Surrogate-model predictions for real and hypothetical materials.

TiNiIrGa (P-1) by ML-r2SCAN meta-GGA → least unscreened plasma energy over polarisations 1.47 eV
CaPtCuAl2 (P4/nmm) by ML-r2SCAN meta-GGA → least unscreened plasma energy over polarisations 4.07 eV